# ML estimates for real and hypothetical materials (not calculations)

gallium indium tin zinc oxide glass (Ga₀.₇₁In₀.₁₈Sn₀.₀₆Zn₀.₀₅O₁.₅₀₅) by ML-r2SCAN+rVV10 (remark: a learned potential made the glass) → formation energy -1.93 eV/atom
W-Zr-Ti-Si glass (13 at.% Zr, 12 at.% Ti and 9 at.% Si, balance W) by ML-r²SCAN (remark: a learned potential made the glass) → density 14.00 g/cm³
Ag₂Pt(NH₃)₂(CN)₆ (P3̄m1) by ML-r2SCAN+rVV10 → hole mass 2.66 m_e
Co₃MoIr₆Os₂ (P3̄) by ML-r²SCAN → predicted band gap 0.00 eV
Ac₄Bi₄Se₂O₁₁(11̄0) (P1̄), from the bulk band edges by ML-r²SCAN → ionization potential 4.16 eV
tetragonal TiGa₃(001) deposited on orthorhombic La₃TaO₇(001), fit 2 by ML-r2SCAN+rVV10 (remark: this method failed a lab check) → work of separation 1.43 J/m²
LiIn₅Br₆ (P3m1) by ML-r2SCAN+rVV10 → hole mass 0.73 m_e
Co₃Ge (P2/m) by ML-PBEsol → resistivity at 300 K 17.8 μΩ cm
Cu₂CN₂(112) (I4/mmm), from the bulk band edges by ML-r²SCAN → ionization potential 4.99 eV
In0.4375Ga0.5625As0.875P0.125/In0.1875Ga0.8125P on GaAs(001) by ML-HSE06 with spin–orbit coupling (remark: this method failed a lab check) → hole barrier from the first layer into the second 0.45 eV
S-Se-Al glass (21 at.% Se and 12 at.% Al, balance S) by an ML model of a learned potential → density 2.50 g/cm³
S-Ge-As glass (17 at.% Ge and 13 at.% As, balance S) by ML-r2SCAN+rVV10 (remark: a learned potential made the glass) → formation energy -0.15 eV/atom
Mg₈PtIn₂ (Immm) by ML-r²SCAN → bulk modulus 50.5 GPa
Pr₂Cd₃Sb₄ (P3̄m1) by ML-r2SCAN+rVV10 (remark: 4f levels left out) → predicted band gap 0.00 eV
Ta₁₁Sn₈(100) (Pnma) by ML-r²SCAN → adsorption energy of H by r2SCAN -1.17 eV
Cs₉K₃Sb₈O₂₀ (Cm) by ML-r2SCAN+rVV10 → predicted band gap 2.98 eV
Pnma YAlO3(100) on R-3m SrCN2(01-12) by ML-r2SCAN+rVV10 with HSE06 band edges → valence offset (film less substrate) -1.50 eV
BaMg3Zn12S16 (I-4m2), (100) surface by ML-r²SCAN → surface energy 0.55 J/m2
GaSiO₃ (I4₁/a) by ML-HSE06 → predicted band gap 4.63 eV
amorphous Si59B41 oxynitride with 48% N by ML-r2SCAN+rVV10 (remark: a learned potential made the glass) → formation energy -1.84 eV/atom
tetragonal Mo₂N(001) on a 3R-CuCrO₂(11̄02) substrate, fit 2 by ML-r2SCAN+rVV10 with HSE06 band edges (remark: this method failed a lab check) → electron barrier 1.48 eV
CaFeRuSi (F4̄3m) by ML-r²SCAN → shear modulus 33.6 GPa
MgGa₂O₄ (Imma), Mg vacancy (V_Mg) diffusion, ion charge: 2, path: the easiest by ML-HSE06 on a learned potential's paths → migration barrier 1.18 eV
SrTiO₃/BaSnO₃ heterostructure, strained to PrScO₃ (001) by an ML model of a dielectric-dependent hybrid with spin–orbit coupling (remark: this method failed a lab check) → hole barrier from the first layer into the second 0.93 eV
Bi(0001) on YAlO3(010) (orthorhombic perovskite structure) by ML-r2SCAN+rVV10 with HSE06 band edges → electron barrier 3.73 eV
Ba₂Mg₂Al₂TeO₁₀ (Cmce), at a temperature of 300 K by ML-r²SCAN → isotopically pure lattice thermal conductivity 4.4 W/(m K)
LiEuBr₄ (I4₁/a) by ML-r2SCAN+rVV10 → formation energy -1.83 eV/atom
AlSb/AlP₀.₀₆₂₅Sb₀.₉₃₇₅ heterostructure, strained to InP (001) by ML-HSE06 with spin–orbit coupling (remark: this method failed a lab check) → hole barrier from the first layer into the second 0.06 eV
AlGa₂Te₂As(112̄2) (P6₃/mcm) by ML-r2SCAN+rVV10 → surface energy 0.64 J/m2
Mn₉IrPd₂Ru₆ (I4mm) by ML-r²SCAN → plasma frequency 3.37 eV
SnSiSe₄ (I4̄) by ML-HSE06 → electronic permittivity 6.32
K₂Zn₂Re₃SnTe₄Se₆(101̄) (P1̄) by ML-r²SCAN → ionization potential 4.46 eV